Estimates from a network trained on simulations for real and hypothetical materials:

With ML-r2SCAN+rVV10, we obtain for Bi(0001) on top of GaPO4(01−12) (remark: this method failed a lab check) a W_sep of 0.32 J m-2.